# Properties predicted by machine learning for materials that may not exist (not first-principles results)

The C$_\text{O}$ defect in Zn$_2$SiO$_4$ (#62) was studied in ML-HSE06 (remark: further charges may be stable), where its (0/−1) charge transition level above the VBM equals 3.66 eV.

The V$_\text{Na}$ defect in Na$_2$Ag$_4$S$_3$ (#12) was studied in ML-HSE06 (remark: further charges may be stable), where its (0/−1) charge transition level above the VBM equals 0.02 eV.

Within ML-HSE06, the Pd$_\text{Sr}$ defect in SrLaMgTaO$_6$ (#7) (remark: further charges may be stable) is found to have a (0/−1) charge transition level above the VBM of 3.76 eV.

Within ML-r2SCAN with HSE06 band edges, Al on Sn's site in HfZrSnTe6Mo3 (R3c) (remark: further charges may be stable) is found to have a (0/−1) charge transition level above the VBM of 0.55 eV.

Within ML-DD-RSH-CAM, Hf on Cu's site in Cu2V2O7 (C2/m) (remark: further charges may be stable) is found to have a (0/−1) charge transition level above the VBM of 3.92 eV.

Within ML-HSE06, the Sb$_\text{H}$ defect in RbOH·H$_2$O (#36) (remark: further charges may be stable) is found to have a (0/−1) charge transition level above the VBM of 4.77 eV.

The N$_\text{O}$ defect in Sr$_2$MgTeO$_6$ (#12) was studied in ML-r2SCAN with HSE06 band edges (remark: further charges may be stable), where its (0/−1) charge transition level above the VBM equals 2.30 eV.

Within ML-HSE06, Se on Si's site in Ag2ZnSiSe4 (I-42m) (remark: further charges may be stable) is found to have a (0/−1) charge transition level above the VBM of 1.08 eV.

Within ML-HSE06, the Si$_\text{N}$ defect in monoclinic Li$_3$BN$_2$ (remark: further charges may be stable) is found to have a (0/−1) charge transition level above the VBM of 2.57 eV.

Within ML-r2SCAN with HSE06 band edges, Dy substituting for Ru in TiRu3O8 (Immm, orthorhombic) (remark: further charges may be stable; 4f levels left out) is found to have a (0/−1) charge transition level above the VBM of 0.31 eV.

The Te$_\text{Cl}$ defect in Na$_7$O$_2$I$_2$Cl (#139) was studied in ML-r2SCAN with HSE06 band edges (remark: further charges may be stable), where its (0/−1) charge transition level above the VBM equals 1.36 eV.

Within ML-r2SCAN+rVV10 with HSE06 band edges, the Bi$_\text{Te}$ defect in YCuTe$_2$ (#156) (remark: further charges may be stable) is found to have a (0/−1) charge transition level above the VBM of 0.03 eV.

Within ML-r2SCAN with HSE06 band edges, the Na$_\text{Ba}$ defect in BaF$_2$ (#225) (remark: further charges may be stable) is found to have a (0/−1) charge transition level above the VBM of 2.64 eV.

Within ML-r2SCAN+rVV10 with HSE06 band edges, the Li$_\text{Fe}$ defect in FeCdTe$_2$ (#160) (remark: further charges may be stable) is found to have a (0/−1) charge transition level above the VBM of 0.26 eV.

Within ML-HSE06, the Cr$_\text{Hf}$ defect in CaBi$_2$HfO$_6$ (#146) (remark: further charges may be stable) is found to have a (0/−1) charge transition level above the VBM of 1.30 eV.

Within ML-r2SCAN with HSE06 band edges, the Ru$_\text{Zn}$ defect in double perovskite La$_2$ZnPtO$_6$ (remark: further charges may be stable) is found to have a (0/−1) charge transition level above the VBM of 2.99 eV.

The H$_\text{i}$ defect in Mg$_9$Mn$_6$V$_5$O$_{20}$ (#119) was studied in ML-HSE06 (remark: further charges may be stable), where its (0/−1) charge transition level above the VBM equals 2.07 eV.

Within ML-HSE06, the Li$_\text{Zn}$ defect in ZnSiAs$_2$ (#21) (remark: further charges may be stable) is found to have a (0/−1) charge transition level above the VBM of 0.03 eV.

N on O's site in Bi2(SeO3)3 (P21/c) was studied in ML-r2SCAN with HSE06 band edges (remark: further charges may be stable), where its (0/−1) charge transition level above the VBM equals 1.54 eV.

Ge on Sb's site in BaAgSb (P63/mmc) was studied in ML-r2SCAN+rVV10 with HSE06 band edges (remark: further charges may be stable), where its (0/−1) charge transition level above the VBM equals 0.00 eV.

The H$_\text{i}$ defect in CaSeO$_4$ (#88) was studied in ML-r2SCAN with HSE06 band edges (remark: further charges may be stable), where its (0/−1) charge transition level above the VBM equals 3.32 eV.

Within ML-r2SCAN with HSE06 band edges, the Si$_\text{B}$ defect in CuBS$_2$ (#122) (remark: further charges may be stable) is found to have a (0/−1) charge transition level above the VBM of 2.36 eV.

The Fe$_\text{Zn}$ defect in AgZn$_2$GaO$_4$ (#121) was studied in ML-HSE06 (remark: further charges may be stable), where its (0/−1) charge transition level above the VBM equals 2.26 eV.

Within ML-r2SCAN with HSE06 band edges, the Mg$_\text{In}$ defect in InAlP$_2$ (#26) (remark: further charges may be stable) is found to have a (0/−1) charge transition level above the VBM of 0.07 eV.

Within ML-r2SCAN with HSE06 band edges, the Al$_\text{Ga}$ defect in K$_2$GaAlTe$_4$ (#82) (remark: further charges may be stable) is found to have a (0/−1) charge transition level above the VBM of 2.34 eV.

The O$_\text{Bi}$ defect in BiScTe$_3$ (#160) was studied in ML-HSE06 (remark: further charges may be stable), where its (0/−1) charge transition level above the VBM equals 0.06 eV.

Within ML-HSE06, the N$_\text{i}$ defect in VTcN$_4$H$_4$ (#57) (remark: further charges may be stable) is found to have a (0/−1) charge transition level above the VBM of 1.16 eV.

Within ML-HSE06, the Si$_\text{P}$ defect in CdP$_4$ (#92) (remark: further charges may be stable) is found to have a (0/−1) charge transition level above the VBM of 0.07 eV.

Within ML-r2SCAN with HSE06 band edges, the Al$_\text{Si}$ defect in Ag$_4$CdSi$_2$S$_7$ (#9) (remark: further charges may be stable) is found to have a (0/−1) charge transition level above the VBM of 0.23 eV.

Interstitial H in Nb2Se9 (P-1) was studied in ML-HSE06 (remark: further charges may be stable), where its (0/−1) charge transition level above the VBM equals 0.62 eV.

The V$_\text{Hf}$ defect in Sr$_2$PtHfO$_6$ (#12) was studied in ML-HSE06 (remark: further charges may be stable), where its (0/−1) charge transition level above the VBM equals 0.79 eV.

Within ML-r2SCAN with HSE06 band edges, the Se$_\text{Si}$ defect in SiSe$_2$ (#14) (remark: further charges may be stable) is found to have a (0/−1) charge transition level above the VBM of 2.04 eV.